{"formula": "interface of Al0.1875Ga0.8125As0.5625P0.4375 with Al0.5625Ga0.4375As0.125P0.875 on a (001) GaP substrate", "xc": "ML-HSE06 with spin–orbit coupling", "remark": "this method failed a lab check", "valence band offset (Al0.1875Ga0.8125As0.5625P0.4375 relative to Al0.5625Ga0.4375As0.125P0.875) [eV]": 0.5}
{"formula": "interface of In0.25Al0.1875Ga0.5625As with GaAsP (18.75% P) on a (001) In0.0625Ga0.9375As substrate", "xc": "ML-HSE06 with spin–orbit coupling", "remark": "this method failed a lab check", "valence band offset (In0.25Al0.1875Ga0.5625As relative to GaAs0.8125P0.1875) [eV]": 0.0}
{"formula": "In0.75Al0.25As0.9375Sb0.0625/In0.625Al0.25Ga0.125As0.8125P0.1875 on GaSb(001)", "xc": "ML-HSE06 with spin–orbit coupling", "remark": "this method failed a lab check", "valence band offset (In0.75Al0.25As0.9375Sb0.0625 relative to In0.625Al0.25Ga0.125As0.8125P0.1875) [eV]": 0.0}
{"formula": "interface of InP with In0.5625Ga0.4375As0.9375Sb0.0625 on a (001) In0.375Al0.625As substrate", "xc": "ML-HSE06 with spin–orbit coupling", "remark": "this method failed a lab check", "valence band offset (InP relative to In0.5625Ga0.4375As0.9375Sb0.0625) [eV]": -0.6}
{"formula": "interface of SiGe (15.625% Ge) with Si0.1875Ge0.75Sn0.0625 on a (110) Si0.9375Sn0.0625 substrate", "xc": "ML-HSE06 with spin–orbit coupling", "remark": "this method failed a lab check", "valence band offset (Si0.84375Ge0.15625 relative to Si0.1875Ge0.75Sn0.0625) [eV]": -0.8}
{"formula": "interface of GaN with Mg0.1875Cd0.1875Zn0.625O on a (0001) Al0.1875Ga0.8125N substrate", "xc": "ML-HSE06 with spin–orbit coupling", "remark": "this method failed a lab check", "valence band offset (GaN relative to Mg0.1875Cd0.1875Zn0.625O) [eV]": 0.0}
{"formula": "In0.875Ga0.125As/AlAs0.1875P0.25Sb0.5625 on InAs(001)", "xc": "ML-HSE06 with spin–orbit coupling", "remark": "this method failed a lab check", "valence band offset (In0.875Ga0.125As relative to AlAs0.1875P0.25Sb0.5625) [eV]": 0.0}
{"formula": "interface of In0.1875Ga0.8125As0.5625P0.4375 with InGaAs (12.5% In) on a (001) Al0.3125Ga0.6875As substrate", "xc": "ML-HSE06 with spin–orbit coupling", "remark": "this method failed a lab check", "valence band offset (In0.1875Ga0.8125As0.5625P0.4375 relative to In0.125Ga0.875As) [eV]": -0.2}
{"formula": "interface of InAlAs (81.25% In) with InAlAs (50% In) on a (001) GaAs substrate", "xc": "ML-HSE06 with spin–orbit coupling", "remark": "this method failed a lab check", "valence band offset (In0.8125Al0.1875As relative to In0.5Al0.5As) [eV]": 0.3}
{"formula": "interface of AlGaN (75% Al) with Mg0.125Cd0.125Zn0.75O on a (10−10) Mg0.3125Zn0.6875O substrate", "xc": "ML-HSE06 with spin–orbit coupling", "remark": "this method failed a lab check", "valence band offset (Al0.75Ga0.25N relative to Mg0.125Cd0.125Zn0.75O) [eV]": -0.3}
{"formula": "interface of ZnSe with Sn on a (110) GaAs substrate", "xc": "ML-HSE06 with spin–orbit coupling", "remark": "this method failed a lab check", "valence band offset (ZnSe relative to Sn) [eV]": -1.8}
{"formula": "interface of In0.25Al0.125Ga0.625N with In0.0625Al0.6875Ga0.25N on a (0001) GaN substrate", "xc": "ML-HSE06 with spin–orbit coupling", "remark": "this method failed a lab check", "valence band offset (In0.25Al0.125Ga0.625N relative to In0.0625Al0.6875Ga0.25N) [eV]": 0.6}
{"formula": "interface of ZnCdSe (37.5% Zn) with CdS on a (001) InP substrate", "xc": "ML-HSE06 with spin–orbit coupling", "remark": "this method failed a lab check", "valence band offset (Zn0.375Cd0.625Se relative to CdS) [eV]": 0.6}
{"formula": "interface of Si0.8125Ge0.125Sn0.0625 with Ge on a (110) Si0.875Ge0.125 substrate", "xc": "ML-HSE06 with spin–orbit coupling", "remark": "this method failed a lab check", "valence band offset (Si0.8125Ge0.125Sn0.0625 relative to Ge) [eV]": -0.7}
{"formula": "interface of In0.125Al0.125Ga0.75P with MgS0.625Se0.1875Te0.1875 on a (001) AlSb substrate", "xc": "ML-HSE06 with spin–orbit coupling", "remark": "this method failed a lab check", "valence band offset (In0.125Al0.125Ga0.75P relative to MgS0.625Se0.1875Te0.1875) [eV]": 1.2}
{"formula": "interface of In0.3125Al0.6875As0.5P0.5 with MgS0.8125Se0.125Te0.0625 on a (110) GaAs substrate", "xc": "ML-HSE06 with spin–orbit coupling", "remark": "this method failed a lab check", "valence band offset (In0.3125Al0.6875As0.5P0.5 relative to MgS0.8125Se0.125Te0.0625) [eV]": 1.4}
{"formula": "interface of AlAsP (75% P) with In0.25Al0.75As0.75Sb0.25 on a (001) GaAs substrate", "xc": "ML-HSE06 with spin–orbit coupling", "remark": "this method failed a lab check", "valence band offset (AlAs0.25P0.75 relative to In0.25Al0.75As0.75Sb0.25) [eV]": -1.0}
{"formula": "interface of CdSe with In0.875Al0.125As0.4375P0.5625 on a (001) InP substrate", "xc": "ML-HSE06 with spin–orbit coupling", "remark": "this method failed a lab check", "valence band offset (CdSe relative to In0.875Al0.125As0.4375P0.5625) [eV]": -0.4}
{"formula": "interface of HgZnSe (18.75% Hg) with SiGe (6.25% Ge) on a (001) Si0.5Ge0.5 substrate", "xc": "ML-HSE06 with spin–orbit coupling", "remark": "this method failed a lab check", "valence band offset (Hg0.1875Zn0.8125Se relative to Si0.9375Ge0.0625) [eV]": -0.4}
{"formula": "interface of Al0.1875Ga0.8125As0.75P0.25 with Si on a (001) GaAs substrate", "xc": "ML-HSE06 with spin–orbit coupling", "remark": "this method failed a lab check", "valence band offset (Al0.1875Ga0.8125As0.75P0.25 relative to Si) [eV]": -0.1}
{"formula": "interface of Si0.09375Ge0.875Sn0.03125 with Ge on a (001) Si substrate", "xc": "ML-HSE06 with spin–orbit coupling", "remark": "this method failed a lab check", "valence band offset (Si0.09375Ge0.875Sn0.03125 relative to Ge) [eV]": 0.0}
{"formula": "AlAs/MgSe on Hg0.5Cd0.5S(001)", "xc": "ML-HSE06 with spin–orbit coupling", "remark": "this method failed a lab check", "valence band offset (AlAs relative to MgSe) [eV]": 1.6}
{"formula": "Si0.21875Ge0.78125/In0.8125Al0.1875As0.25P0.75 on In0.875Ga0.125As0.1875P0.8125(110)", "xc": "ML-HSE06 with spin–orbit coupling", "remark": "this method failed a lab check", "valence band offset (Si0.21875Ge0.78125 relative to In0.8125Al0.1875As0.25P0.75) [eV]": 0.9}
{"formula": "interface of In0.375Al0.625As0.375P0.625 with AlGaAs (12.5% Al) on a (001) GaAs substrate", "xc": "ML-HSE06 with spin–orbit coupling", "remark": "this method failed a lab check", "valence band offset (In0.375Al0.625As0.375P0.625 relative to Al0.125Ga0.875As) [eV]": -0.5}